Crystal  Space group  Case  Theory  Remark  Result
orthorhombic BeNiAl4O8  Cmc21  -  ML-r2SCAN+U  -  formation energy from the elements -3.03 eV/atom
K2Cu2TiTe4  P42/mcm  -  ML-G0W0 with spin-orbit coupling  -  predicted bandgap energy 1.66 eV
a-SiO2–TiO2–Al2O3 (61.1 mol% SiO2, 33.7 mol% TiO2, 5.3 mol% Al2O3)  -  -  ML-r2SCAN  a learned potential made the glass  per-atom formation energy -2.97 eV/atom
monoclinic YOF  P21/c  Zr incorporated on the Y sublattice, growth conditions giving the lowest defect formation energy  ML-r2SCAN with HSE06 band edges  further charges may be stable  formation energy ΔE_f with the Fermi level at the center of the bandgap -0.80 eV
monoclinic La8CoNi2  C2/m  -  ML-r2SCAN  -  ħω_p 2.23 eV
P63/mmc MoSe2(0001) on I-4 Cu2ZnSnSe4(001), fit 2  -  -  ML-r2SCAN+rVV10 with HSE06 band edges  -  valence band offset ΔE_v (positive if lower in Cu2ZnSnSe4) -0.41 eV
rhombohedral BaSrPdCu  R3m  -  ML-r2SCAN+rVV10  -  bulk modulus 22.7 GPa
largely disordered PtTi electrode on a-Al2O3  -  -  ML-r2SCAN  a learned potential made the glass  unrelaxed work of separation 3.52 J m⁻²
cubic Ca3Dy2CuI2O6(110)  Fm-3m  from the bulk band edges  ML-r2SCAN+U  4f levels left out  ionization potential 4.61 eV
MgNbF6  Fm-3m  Mg and Nb on each other's sites, charge: 0  ML-r2SCAN+U  -  swap energy ΔE_swap for two nearby atoms 2.09 eV
hexagonal CaCu2Al3(20-21)  P6/mmm  -  an ML model of the study of adsorption in HSE06+D4 (starting from r2SCAN's structures)  -  energy of adsorption of hydrogen from D4-corrected HSE06 -0.64 eV
CaTaTl3BS7  P1  at 300 K  ML-r2SCAN  -  phonon thermal conductivity of the isotopically pure crystal 0.35 W/(m·K)